Learned estimates of DFT results

When HfO2 with an Au3La overlayer, with 4.5 interfacial O atoms per nm² is calculated with ML-DFT-r2SCAN (remark: a learned potential made the glass; this method failed a lab check), the effective work function is 4.46 eV.